Approximate values: calculated results with some random noise added.

We report the approximate r2SCAN partitioning energy (bulk Al0.25Ga0.75N minus bulk GaN) for Te substituting for N at the Al0.25Ga0.75N/GaN(0001) heterointerface (2.85×10¹⁴ per cm²) as about 0.26 eV.
Q: What is the approximate HSE06 energy of transfer from bulk Si0.75Ge0.25 to bulk silicon for the Si/Si0.75Ge0.25(001) heterojunction with H incorporated interstitially at the interface (1.66×10¹⁴ per cm²) (remark: the alloy is an ordered stand-in)? A: about 0.0 eV.
Here the partitioning energy (bulk In0.25Ga0.75N minus bulk GaN) for an interstitial hydrogen atom at the interface of In0.25Ga0.75N grown on (0001)-oriented GaN (2.85×10¹⁴ per cm²) is given by approximate r2SCAN as -0.55 eV.
Note on N in place of As at the interface of Al0.25Ga0.75As on GaAs(001) (1.56×10¹⁴ per cm²): partitioning energy (bulk Al0.25Ga0.75As minus bulk GaAs) with approximate HSE06 is about -0.22 eV.
When Al in place of Ga or In at the interface of In0.5Ga0.5P on GaAs(001) (1.56×10¹⁴ per cm²) is treated with approximate r2SCAN, the partitioning energy (bulk In0.5Ga0.5P minus bulk GaAs) is -0.03 eV.
